Estimates, from a fitted model

For each compound: ML-estimated volume per atom [Å³]; ML-estimated T_m [K]; ML-estimated enthalpy of formation [eV/atom]; ML-estimated highest phonon frequency [cm^-1]; ML-estimated bulk modulus [GPa]
Al₃Dy₄LaO₁₂ is 11.99 2112 -3.77 791 181
Cr₆CsTe₁₃ (P1̄) is 27.8 1174 -0.39 240 32.1
La2NiB4Se10 is 21.2 1274 -0.87 689 48.3
C₃FeMg₃N₃ is 12.43 1366 -0.40 1855 83
Al₀.₆₄In₀.₁₃B₀.₀₃₄₅Ga₀.₁₉₅₅N is 11.05 2111 -1.21 846 190
CoH₆Sr₂ is 11.56 1244 -0.53 1812 48.2
Zn₀.₀₇Fe₀.₉₃O is 10.25 1603 -1.46 501 160
O₂RbY is 16.95 2135 -3.03 472 86
BaSi₄Te₂ is 27.1 1266 -0.55 479 38.3
La₃O₁₂Sb₅ is 17.16 1376 -2.39 710 54
NaGaGe₂O₅.₇₆B₀.₂₄ is 11.86 1421 -2.13 1032 96
B₂CaOs is 13.46 2017 -0.39 761 169
H₁₁NOSi₅Zr is 13.42 465 -0.40 2515 13.2
AsOLi9 is 14.60 919 -0.78 479 28.6
Rb₄S₉Zn₉ is 23.0 1322 -1.10 343 38.5
NaPSe₂ is 25.0 712 -0.60 400 21.4
MnGdIn2 is 22.4 1298 -0.41 189 67
BGdSmTe₂ is 25.3 1788 -1.23 446 56
AgSeAuO5 is 14.52 722 -0.44 839 46.3
F₆Rb₂Se (Fm3̄m) is 17.85 734 -2.31 559 17.3
AlPt5I2 is 20.5 1220 -0.42 335 53
CrNdOTe₂ is 21.6 1542 -1.69 442 65
C₆ClHgK₄NO₂ is 19.89 796 -0.65 2162 21.7
BaBiPd is 30.5 1236 -0.86 160 50.1